Machine-learning estimates, not calculations

Q: What does estimated HSE06 give for the 1NN complex of one Si atom in place of a host O atom with the Na_i defect in corundum (Al2O3)?
A: The binding energy (positive if they attract) (between neutral defects) is 4.69 eV.

Q: What does estimated HSE06 give for the Cu_i-Na_i complex in h-BN?
A: The binding energy (positive if they attract) (Cu_i(+2) + Na_i(+1) → Cu_i–Na_i(+3)) is -1.45 eV.

Task: estimate the ML-predicted HSE06 result for a defect pair of an interstitial Cu atom and an interstitial vanadium atom in 4H-SiC.
Answer: binding energy Eb (EF at the VBM, energy cost of separating the pair) -0.86 eV

Task: estimate the ML-estimated HSE06 result for the first-neighbour pair formed by F occupying one O site and the Ag-on-Hf substitution in HfZrO4 (Pc) (an ordered alloy).
Answer: binding energy of the complex formed via Ag_Hf(-3) + F_O(+1) → Ag_Hf–F_O(-2) 1.12 eV

Q: What does estimated HSE06 give for the As_Ge-V_Si complex in zinc-blende SiGe (F-43m) (an ordered alloy)?
A: The binding energy associated with As_Ge(+1) + v_Si(-1) → As_Ge–v_Si(0) is 1.06 eV.

Q: What does estimated HSE06 give for a complex of a single Zn atom replacing Al and Si substituting for Al at nearest-neighbour separation in wurtzite AlN?
A: The Fermi-level-dependent binding energy at the valence band's top is 0.03 eV.

Q: What does surrogate HSE06 give for P on Ga's site next to a vacancy of N in wurtzite GaN (P63mc)?
A: The binding energy (attraction positive) for P_Ga(+1) + v_N(+1) → P_Ga–v_N(+2) is 0.55 eV.

Task: estimate the estimated HSE06 result for the Cr_i-F_i complex in polar orthorhombic HfO2.
Answer: pair binding energy at total charge -3 0.18 eV

Task: estimate the ML-predicted HSE06 result for La replacing a Ga atom paired with interstitial Li in zinc-blende GaAs (F-43m).
Answer: binding energy for E_F pinned at the conduction band's bottom 0.16 eV

Q: What does surrogate HSE06 give for the Ca_In-Mg_Zn complex in InGaZnO4 (P2/m) (an ordered alloy)?
A: The neutral complex dissociation energy is -0.02 eV.

Q: What does ML-predicted HSE06 give for the Mg_Si substitutional defect with C at a site normally held by N as its nearest neighbour in beta-Si3N4?
A: The binding energy (attraction positive) for C_N(+1) + Mg_Si(0) → C_N–Mg_Si(+1) is 1.97 eV.

Task: estimate the surrogate HSE06 result for an yttrium atom occupying a scandium site beside gallium replacing a scandium atom in bixbyite Sc2O3.
Answer: pair binding energy at total charge 0 0.17 eV

Q: What does ML-estimated HSE06 give for a C_i interstitial beside Si substituting for O in α-quartz SiO2 (P3221)?
A: The binding energy for Si_O(-2) + C_i(-2) → Si_O–C_i(-4) is -0.41 eV.

Task: estimate the ML-HSE06 result for a P_Si substitution paired with Sc in place of one Si atom in hafnon (HfSiO4).
Answer: pair binding energy for a Fermi level at the conduction band's bottom -1.27 eV

Q: What does surrogate HSE06 give for a Li_In substitution next to Ti on the In site in bixbyite In2O3?
A: The stabilization energy of the pair in Li_In(+1) + Ti_In(+1) → Li_In–Ti_In(+2) is 0.04 eV.

Task: estimate the estimated HSE06 result for Ga replacing a Ti atom paired with a S_O substitution in anatase TiO2.
Answer: neutral-state association energy 1.63 eV

Task: estimate the estimated HSE06 result for a Mo atom occupying a Zr site next to a Si_Zr substitution in monoclinic ZrO2 (P21/c).
Answer: neutral-state association energy 0.12 eV

Q: What does estimated HSE06 give for Ag on Ge's site next to Zr on Ge's site in alpha-quartz GeO2 (P3121)?
A: The defect-pair binding energy for Ag_Ge(0) + Zr_Ge(0) → Ag_Ge–Zr_Ge(0) is 0.64 eV.

Task: estimate the ML-HSE06 result for Si at a site normally held by C immediately neighbouring the Se_C substitutional defect in diamond.
Answer: charge-conserving binding energy for Se_C(+2) + Si_C(0) → Se_C–Si_C(+2) -0.85 eV

Task: estimate the estimated HSE06 result for the Sn_Zn-Ti_Zn complex in wurtzite ZnO.
Answer: energy lowering upon pairing, Sn_Zn(+1) + Ti_Zn(+1) → Sn_Zn–Ti_Zn(+2) 0.05 eV

Task: estimate the ML-estimated HSE06 result for vanadium in an interstitial position neighboring Cl replacing N in sinoite (Si₂N₂O).
Answer: complex binding energy for Cl_N²⁺ + vanadiumᵢ¹⁺ ⇌ (Cl_N–vanadiumᵢ)³⁺ (positive means attraction) -1.21 eV

Task: estimate the surrogate HSE result for As on Ge's site next to interstitial vanadium (V, which isn't a vacancy) in diamond-cubic Ge (Fd-3m).
Answer: complex binding energy (neutral pair from neutral constituents, energy cost of separating the pair) 0.44 eV

Q: What does ML-HSE06 give for P in place of one La atom next to S in place of one O atom in hexagonal La2O3?
A: The binding energy of the +4 complex is 0.91 eV.

Task: estimate the ML-predicted HSE06 result for Mg substituting for Y and Na at an interstitial site side by side in cubic Y2O3.
Answer: energy released by the reaction Mg_Y(-1) + Na_i(+1) → Mg_Y–Na_i(0) 0.75 eV

Q: What does ML-HSE06 give for a nearest-neighbor pair of Sn at an In site and a Ca_In substitution in zinc-blende InP (F-43m)?
A: The complex binding energy for total charge 0 is 0.3 eV.

Task: estimate the ML-estimated HSE06 result for Pd substituting for Si next to an O interstitial in diamond cubic Si.
Answer: fixed-charge binding energy for Pd_Si(-1) + O_i(0) → Pd_Si–O_i(-1) 0.48 eV

Q: What does ML-estimated HSE06 give for the first-neighbour pair formed by a single F atom replacing S and Sn occupying one Mo site in bulk 2H-MoS2?
A: The binding energy with pair and constituents neutral is 1.48 eV.

Task: estimate the surrogate HSE06 result for Sn at a site normally held by Si with a vacancy left by a missing Zr atom as its nearest neighbour in zircon, ZrSiO4.
Answer: complex binding energy for total charge 0 1.07 eV

Q: What does ML-HSE06 give for a vacant Se site paired with an extra, interstitial Na atom in 2H-WSe2?
A: The binding energy (positive if they attract) (between neutral defects) is 1.14 eV.

Q: What does ML-estimated HSE06 give for the S_O-Ti_Mg complex in MgO (Fm-3m)?
A: The binding energy (attraction positive) for S_O(0) + Ti_Mg(0) → S_O–Ti_Mg(0) is 0.45 eV.

Q: What does estimated HSE06 give for C on O's site next to Ge on Sn's site in rutile SnO2?
A: The binding energy (positive if they attract) (C_O(-1) + Ge_Sn(0) → C_O–Ge_Sn(-1)) is 0.36 eV.